Machine-learning estimates, not calculations

Pmmn Cu3Al(100) on Im-3m Ta(110)
functional: surrogate r2SCAN+rVV10
work per unit area to separate the interface into two free surfaces: 4.2 J/m^2

Fm-3m TiC(100) on Pnma Ir2Si(100)
functional: surrogate r2SCAN+rVV10
work per unit area to separate the interface into two free surfaces: 3.6 J/m^2

Al(111) on top of Hf3Ge2(110)
functional: surrogate r2SCAN+rVV10
work per unit area to separate the interface into two free surfaces: 2.9 J/m^2

Ta-terminated tungsten carbide-type TaN(10−11) covered by CuPd(110)
functional: surrogate r2SCAN+rVV10
remark: this method has passed no lab check, and failed one on pairs that react
reversible work per unit area to separate the interface into two free surfaces: 4.2 J/m^2

V2GaC(0001) on top of LaMg(110)
functional: surrogate r2SCAN+rVV10
work per unit area to separate the interface into two free surfaces: 2.9 J/m^2

Cu3Sn(001) on top of cubic NbN(100)
functional: surrogate r2SCAN+rVV10
work per unit area to separate the interface into two free surfaces: 1.3 J/m^2

TiAl(110) on top of ZrW2(110)
functional: surrogate r2SCAN+rVV10
work per unit area to separate the interface into two free surfaces: 4.1 J/m^2

Pnma CsPbBr3(010) on Cmc21 Zn2PN3(100)
functional: surrogate r2SCAN+rVV10
work per unit area to separate the interface into two free surfaces: 0.8 J/m^2

I4/mmm In(101) on P-6m2 LiPd(10-10)
functional: surrogate r2SCAN+rVV10
work per unit area to separate the interface into two free surfaces: 2.6 J/m^2

Pd(110) on top of PdSb2(110)
functional: surrogate r2SCAN+rVV10
work per unit area to separate the interface into two free surfaces: 3.4 J/m^2

tetragonal ZrO2(100) on top of Ar(100)
functional: surrogate r2SCAN+rVV10
work per unit area to separate the interface into two free surfaces: 0.2 J/m^2

ScB12(110) on top of ThRh3(111)
functional: surrogate r2SCAN+rVV10
work per unit area to separate the interface into two free surfaces: 4.2 J/m^2

BaO2H2(001) on top of Sr2NI(0001)
functional: surrogate r2SCAN+rVV10
work per unit area to separate the interface into two free surfaces: 0.2 J/m^2

Pbam Ru5Si3(110) on I4/mcm AgAuF4(110)
functional: surrogate r2SCAN+rVV10
remark: this method failed a lab check: work of separation
work per unit area to separate the interface into two free surfaces: 2 J/m^2

CaCN2(01-12) on top of Si2N2O(110)
functional: surrogate r2SCAN+rVV10
work per unit area to separate the interface into two free surfaces: 1.6 J/m^2

NdOBr(001) on top of BaZrO3(110)
functional: surrogate r2SCAN+rVV10
work per unit area to separate the interface into two free surfaces: 0.5 J/m^2

Fm-3m Pb(100) on I4/mcm Nb5Ge3(211)
functional: surrogate r2SCAN+rVV10
work per unit area to separate the interface into two free surfaces: 1.9 J/m^2

HfIr3(111) on top of ThNi2(10-10)
functional: surrogate r2SCAN+rVV10
work per unit area to separate the interface into two free surfaces: 4.3 J/m^2

Al(111) on top of Cu3TaSe4(110)
functional: surrogate r2SCAN+rVV10
remark: this method failed a lab check: work of separation
work per unit area to separate the interface into two free surfaces: 0.8 J/m^2

cubic CuI(111)A on top of RbSmS2(0001)
functional: surrogate r2SCAN+rVV10
work per unit area to separate the interface into two free surfaces: 0.3 J/m^2

VRh3(100) on top of Ti3InN(100)
functional: surrogate r2SCAN+rVV10
work per unit area to separate the interface into two free surfaces: 4.6 J/m^2

YB12(110) on top of ZrRu(110)
functional: surrogate r2SCAN+rVV10
work per unit area to separate the interface into two free surfaces: 4.4 J/m^2

TaN(11-20) [P-62m] on top of NiSi2(110)
functional: surrogate r2SCAN+rVV10
work per unit area to separate the interface into two free surfaces: 1.6 J/m^2

LaCuOSe(100) on top of Dy2O2Te(103)
functional: surrogate r2SCAN+rVV10
work per unit area to separate the interface into two free surfaces: 1 J/m^2